These calculated values have been blurred a little, so none is exact.

Here the grain boundary segregation energy for the lowest-energy site for aluminum in ruthenium at 600 K is given by approximate r²SCAN as about -0.36 eV.
The approximate r2SCAN+rVV10 with HSE06 band edges number for the band offset VBM(YNiSb) − VBM(SrS) of the YNiSb(110)/SrS(100) interface is about 2.60 eV.
Density functional theory with approximate r²SCAN puts the interface segregation energy with respect to a bulk-like site in GaN for F as an interstitial at the interface of In0.25Ga0.75N on GaN(0001) (0.95×10¹⁴ per cm²) at about -0.56 eV.
For N in place of Ge or Si at the interface of Si0.5Ge0.5 on Si(110) (1.19×10¹⁴ per cm²) (remark: another sort of site lies lower; the alloy is an ordered stand-in), approximate r²SCAN gives the dopant segregation energy (interface minus Si bulk) as -0.1 eV.
The approximate r²SCAN number for the Q (diffusion) of Ge migration by the vacancy mechanism in Ti (P63/mmc, hcp, on Ti's site, paired with a vacancy of Ti) is about 3.2 eV.
Approximate HSE06 | a C–W defect pair (C<sub>O</sub>–W<sub>Hf</sub>) in HZO (Pc, no. 7, atomically ordered alloy) (remark: the host may rearrange around C_O–W_Hf(+6); C_O–W_Hf(+6) may not be converged) | metastable charge-state transition level (6+/7+) referenced to the VBM | 1.1 eV
The approximate r²SCAN data give the interface segregation energy with respect to a bulk-like site in AlAs for interstitial H at the AlAs/GaAs(001) interface (incorporated dose: 1.56x10^14 at/cm2) (remark: a nearly equal site gives another shift) as about 0.03 eV.
For nickel in silver at 800 K, we find the approximate r²SCAN ΔG<sub>seg</sub> (bulk → GB) to be about -0.31 eV.
With approximate r2SCAN+rVV10 with HSE06 band edges, the band offset CBM(GaSe) − CBM(PbFI) for a bilayer with GaSe on top of PbFI is 0.8 eV.
Turning to the CaCN<sub>2</sub>(01-12)/BaMg<sub>2</sub>P<sub>2</sub>(0001) interface, the approximate r2SCAN+rVV10 with HSE06 band edges band offset VBM(CaCN<sub>2</sub>) − VBM(BaMg<sub>2</sub>P<sub>2</sub>) amounts to -2.15 eV.
